These calculated values have been blurred a little, so none is exact

Calculations on a Lu-on-Hf substitution neighboring a Sn-on-Hf substitution in monoclinic HfO2 with approximate HSE06 yield a (3−/−) level relative to the valence band maximum of 4.09 eV.